Na2InRhAu6 [P63/mmc]
functional: ML-r²SCAN
room-temperature resistivity: 19.4 μΩ cm

AlIrTm [P-62m, hexagonal]
functional: ML-r²SCAN
room-temperature resistivity: 51 μΩ cm

YSc4Pd5 [P4/mmm]
functional: ML-GGA-PBEsol
room-temperature resistivity: 14.1 μΩ cm

CoYGe [Pnma, orthorhombic]
functional: ML-r²SCAN
room-temperature resistivity: 95 μΩ cm

Pd2Si [Pm, monoclinic]
functional: ML-PBEsol + SOC
room-temperature resistivity: 23.1 μΩ cm

RuLiO2 [Fm-3m, cubic]
functional: ML-r²SCAN
room-temperature resistivity: 39.2 μΩ cm

RbCs6S [C2/c, monoclinic]
functional: ML-r²SCAN
room-temperature resistivity: 23.8 μΩ cm

Te4SiSe3 [I4/mmm]
functional: ML-GGA-PBEsol
room-temperature resistivity: 23.9 μΩ cm

Sn4ReV6 [I4/mmm, tetragonal]
functional: ML-r²SCAN
room-temperature resistivity: 95 μΩ cm

Cu2Al2Hf3Sb2 [C2/m, monoclinic]
functional: ML-PBEsol + SOC
room-temperature resistivity: 42.6 μΩ cm

Zr4Hf18Ba3N26 [P2/m, monoclinic]
functional: ML-r²SCAN
room-temperature resistivity: 35.8 μΩ cm

HfTi2B6 [C2/m]
functional: ML-r²SCAN
room-temperature resistivity: 7.6 μΩ cm

Al2Ir3La [Im-3, cubic]
functional: ML-r²SCAN
room-temperature resistivity: 31.5 μΩ cm

CrZn2V11Na2Ge [C222, orthorhombic]
functional: ML-r²SCAN
room-temperature resistivity: 80 μΩ cm

V6PdAl [Pm-3]
functional: ML-r²SCAN
room-temperature resistivity: 116 μΩ cm

AgCu3 [R-3m, rhombohedral]
functional: ML-GGA-PBEsol
room-temperature resistivity: 2.39 μΩ cm

Ca3Pu2Tl3Zn2Pd5 [P-62m]
functional: ML-r²SCAN
room-temperature resistivity: 83 μΩ cm

Sn2Ca3N2 [P21/m, monoclinic]
functional: ML-r²SCAN
room-temperature resistivity: 31.2 μΩ cm

AlPt4Co3 [I4/mmm, tetragonal]
functional: ML-GGA-PBEsol
room-temperature resistivity: 11.3 μΩ cm

Ni2Ca5 [C2/c, monoclinic]
functional: ML-r²SCAN
room-temperature resistivity: 33.5 μΩ cm

TiB [Pm-3m, cubic]
functional: ML-r²SCAN
room-temperature resistivity: 12.9 μΩ cm

Mo13CaP9 [P-6m2, hexagonal]
functional: ML-r²SCAN
room-temperature resistivity: 97 μΩ cm

Mn7Al2Si6Pt4W12 [P-3m1]
functional: ML-r²SCAN
room-temperature resistivity: 63 μΩ cm

InNi2Y2 [Immm, orthorhombic]
functional: ML-r²SCAN
room-temperature resistivity: 29.1 μΩ cm

InZnHf [C2/c, monoclinic]
functional: ML-r²SCAN
room-temperature resistivity: 28.0 μΩ cm

MoLa3 [Fm-3m, cubic]
functional: ML-r²SCAN
room-temperature resistivity: 92 μΩ cm

Pt4Ru2Ga6Al3 [Fm-3m, cubic]
functional: ML-r²SCAN
room-temperature resistivity: 26.4 μΩ cm

Ni3CoZr3As7 [Pnma, orthorhombic]
functional: ML-r²SCAN
room-temperature resistivity: 52 μΩ cm

FePt5Sb [P4/mmm]
functional: ML-GGA-PBEsol
room-temperature resistivity: 30.9 μΩ cm

MgHoGe [Pnma, orthorhombic]
functional: ML-r²SCAN
room-temperature resistivity: 41.4 μΩ cm

Zn3Mg5Sr [Cmcm, orthorhombic]
functional: ML-r²SCAN
room-temperature resistivity: 20.6 μΩ cm

VTaB2C [P3m1, trigonal]
functional: ML-GGA-PBEsol
room-temperature resistivity: 13.7 μΩ cm